Output of a DFT surrogate for real and hypothetical materials:

When Ca2IrNi (P21/m) is calculated with ML-DFT-r2SCAN, the ħω_p is 2.8 eV.
We ran ML-DFT-r2SCAN on TiMoIn2Si2 (F222) and found that its predicted energy gap is 0.0 eV.